amorphous SnO$_2$-Al$_2$O$_3$-ZnO (molar ratio 60.9:14.9:24.1) by ML-r2SCAN+rVV10 (remark: a learned potential made the glass) → density ρ 5.73 g/cm3
Ca$_2$Pd$_8$S (0001) (space group P$\bar{6}$m2, hexagonal) by ML-DFT-r2SCAN → work function φ 4.28 eV
CaGa$_2$S$_4$ (space group Cccm, orthorhombic) by ML-DFT-r2SCAN → static k value 10.6
RbKAuSb (space group Pmmn, orthorhombic) by ML-r2SCAN+rVV10 (remark: without LO-TO splitting) → highest phonon wavenumber at q = 0 (without LO–TO splitting) 172 cm^-1
Ga$_2$HgTeS (space group Imm2, orthorhombic) by ML-r2SCAN+rVV10 → Tr(κ$_L$)/3 of the isotopically pure material at 300 K (BTE, r2SCAN functional) 1.28 W/mK
YAlTe$_3$ (space group Pnma, orthorhombic) by ML-DFT-HSE06 → estimated band gap 1.50 eV
rock-salt protactinium nitride (111) contact to tetragonal Rb$_2$HgO$_2$(001) by ML-r2SCAN+rVV10 with HSE06 band edges (remark: this method failed a lab check) → φ$_{Bn}$ 1.70 eV
Si5Se6 (space group F-43m) by ML-r2SCAN+rVV10 → compression modulus 27.4 GPa
ZrAu4Sb (space group Cmmm) by ML-DFT-r2SCAN → compression modulus 126 GPa
Cu$_2$Al$_2$Te$_3$S (101) (space group C2, monoclinic), from the bulk band edges by ML-DFT-HSE06 → VBM depth below vacuum 5.56 eV
Ca$_2$Mn$_3$O$_8$ (space group R$\bar{3}$m, rhombohedral), O$_{\mathrm{i}}$ defect by ML-DFT-HSE06 (remark: further charges may be stable) → (+1/0) charge transition level above the VBM 1.07 eV
Ca2YInO (space group P4/mmm) by ML-DFT-HSE06 → estimated band gap 0.00 eV
CuSb3Pb2I3O6 (space group Cmcm) by ML-DFT-HSE06 → ε$_∞$ 5.73
ZrTe (space group Pnma), neutral Te vacancy, Te-rich by ML-DFT-r2SCAN → formation enthalpy 4.03 eV
amorphous TiO$_2$-TeO$_2$-Bi$_2$O$_3$ (molar ratio 47.3:45.2:7.5) by ML-r2SCAN+rVV10 (remark: a learned potential made the glass) → density ρ 5.37 g/cm3
amorphous Ti$_{50}$Te$_{39}$Ga$_{11}$ by ML-r2SCAN+rVV10 (remark: a learned potential made the glass) → modulus of elasticity 58 GPa